Surrogate-model predictions

{"compound": "monoclinic ZrO2", "system": "P_Zr-Ni_i complex", "method": "estimated HSE06", "remark": "shallow levels aren't counted", "distance of the +4/+3 level below the conduction band [eV]": 4.52}
{"compound": "θ-Al2O3", "system": "Y_Al substitution beside Mo in place of one Al atom", "method": "surrogate HSE06", "remark": "shallow levels aren't counted", "+3/+2 level below the conduction band minimum [eV]": 5.57}